Estimates for ideal, clean interfaces

Calculations on cubic ScS(100) grown on tetragonal Mo₅Si₃(101) with ML-r2SCAN+rVV10 yield a work of separation W_sep of 2.1 J m⁻². With ML-r2SCAN+rVV10, we obtain for cubic LaMg(100) grown on tetragonal Sr₂ZnN₂(001) (remark: this method failed a lab check: work of separation) a work of separation W_sep of 1.9 J m⁻². Calculations on Pm-3n Mo3Ga(110) on Cmcm Fe3Al2Si4(010) with ML-r2SCAN+rVV10 yield a work of separation W_sep of 4.7 J m⁻². Calculations on orthorhombic PtSi(101) grown on hexagonal CdSe(101̄0) with ML-r2SCAN+rVV10 (remark: this method failed a lab check: work of separation) yield a work of separation W_sep of 1 J m⁻². Calculations on MAX-phase Ti₂AlN(101̄0) grown on cubic TaC(100) with ML-r2SCAN+rVV10 yield a work of separation W_sep of 1.6 J m⁻². Calculations on I4/mmm In(001) on F-43m AlSb(110) with ML-r2SCAN+rVV10 (remark: this method failed a lab check: work of separation) yield a work of separation W_sep of 0.8 J m⁻². With ML-r2SCAN+rVV10, we obtain for I4/mcm Hf2Ge(101) on R-3m Th3N4(0001) (remark: this method failed a lab check: work of separation) a work of separation W_sep of 2.2 J m⁻². Calculations on trigonal ZrTe₂(0001) grown on orthorhombic Al₄CO₄(110) with ML-r2SCAN+rVV10 (remark: this method failed a lab check: work of separation) yield a work of separation W_sep of 0.3 J m⁻². Calculations on P63/mmc Ti2GaN(0001) on F-43m ZnSe(111)A with ML-r2SCAN+rVV10 (remark: this method failed a lab check: work of separation) yield a work of separation W_sep of 2.3 J m⁻². Calculations on hexagonal Cr₂AlC(0001) grown on tetragonal Nb₅Si₃(101) with ML-r2SCAN+rVV10 yield a work of separation W_sep of 4.9 J m⁻². With ML-r2SCAN+rVV10, we obtain for orthorhombic NiGe(001) grown on rhombohedral AlF₃(011̄2) (remark: this method failed a lab check: work of separation) a work of separation W_sep of 0.4 J m⁻². With ML-r2SCAN+rVV10, we obtain for RuAl(110) on a ZnO(112̄0) (wurtzite type) substrate (remark: this method failed a lab check: a work of adhesion's change between two substrates) a work of separation W_sep of 1.8 J m⁻². Calculations on cubic BaS(100) grown on orthorhombic LiC(011) with ML-r2SCAN+rVV10 yield a work of separation W_sep of 0.5 J m⁻². Calculations on Ir(111) on a BaWO₄(101) (scheelite type) substrate with ML-r2SCAN+rVV10 (remark: this method failed a lab check: a work of adhesion's change between two substrates) yield a work of separation W_sep of 0.6 J m⁻². Calculations on orthorhombic IrSi(011) grown on hexagonal CaAgP(101̄0) with ML-r2SCAN+rVV10 (remark: this method failed a lab check: work of separation) yield a work of separation W_sep of 2.1 J m⁻². Calculations on orthorhombic CoB(001) grown on trigonal BeF₂(101̄0) with ML-r2SCAN+rVV10 (remark: this method failed a lab check: work of separation) yield a work of separation W_sep of 0.9 J m⁻².